Compound & Symmetry & Case & Functional & Remark & Defect formation energy ΔH$_{D}$,q (q = 0, E$_{F}$ = E$_{V}$) [eV] \\
\hline
Ce2Zr2O7 & C2/m & Sc on Ce's site, in the growth that favours it most & ML-r2SCAN with HSE06 band edges & further charges may be stable & 1.86 \\
SnS & Pnma & S$_{i}$ defect, defect formation energy minimized over growth conditions & ML-r2SCAN+rVV10 with HSE06 band edges & further charges may be stable & 1.87 \\
BaF$_{2}$ & Pnma & Zr$_{Ba}$ defect, defect formation energy minimized over growth conditions & ML-r2SCAN with HSE06 band edges & further charges may be stable & 2.48 \\
NdSiAlO$_{5}$ & P3$_{1}$ & P$_{Si}$ defect, defect formation energy minimized over growth conditions & ML-r2SCAN with HSE06 band edges & further charges may be stable & 2.28 \\
RbCu2VS4 & Ama2 & Ta on V's site, in the growth that favours it most & ML-r2SCAN with HSE06 band edges & further charges may be stable & 0.10 \\
Zn$_{3}$Ga$_{2}$O$_{6}$ & I4/mmm & V$_{O}$ defect, defect formation energy minimized over growth conditions & ML-r2SCAN with HSE06 band edges & further charges may be stable & 1.17 \\
Ca$_{2}$SiO$_{4}$ & Fddd & Al$_{Si}$ defect, defect formation energy minimized over growth conditions & ML-r2SCAN with HSE06 band edges & further charges may be stable & 1.54 \\
RuP$_{4}$ & P$\bar{1}$ & As$_{P}$ defect, defect formation energy minimized over growth conditions & ML-r2SCAN with HSE06 band edges & further charges may be stable & 0.24 \\
KMg$_{2}$ScS$_{4}$ & P$\bar{3}$m1 & Sc$_{i}$ defect, defect formation energy minimized over growth conditions & ML-r2SCAN with HSE06 band edges & further charges may be stable & 3.43 \\
CuBTe$_{2}$ & Pna2$_{1}$ & B$_{i}$ defect, defect formation energy minimized over growth conditions & ML-r2SCAN with HSE06 band edges & further charges may be stable & 3.52 \\
Ca$_{3}$AlP$_{3}$ & Pnma & O$_{P}$ defect, defect formation energy minimized over growth conditions & ML-r2SCAN with HSE06 band edges & further charges may be stable & 1.43 \\
BaLa$_{2}$PtO$_{5}$ & P4/mbm & F$_{O}$ defect, defect formation energy minimized over growth conditions & ML-r2SCAN with HSE06 band edges & further charges may be stable & 2.20 \\